A fitted model's guesses for possibly hypothetical materials (not first-principles results):

With ML-r²SCAN, we obtain for Zn3Ta on amorphous SiO2 (remark: a learned potential made the glass) a work of adhesion Wad for rigid separation of 0.28 J m⁻².
Calculations on I4/mmm Ba4As2O(001) on Cmcm CaPtO3(110) with ML-r2SCAN+rVV10 (remark: this method failed a lab check) yield an interface separation energy of 2.05 J m⁻².
Calculations on vacancy-mediated magnesium self-diffusion in cubic Mg3Al (space group Pm-3m) (path: the easiest) with ML-r2SCAN on a learned potential's paths yield a migration energy of 0.44 eV.
With ML-r²SCAN, we obtain for K2HfMgZnO6 (space group P-1) an effective mass of holes of 3.9 m_0.